Surrogate-model predictions

N migration by the interstitial mechanism in HfO2 (P21/c) (monoclinic, charge +3) was studied in ML-estimated HSE06 hybrid DFT, where its migration barrier equals 1.96 eV.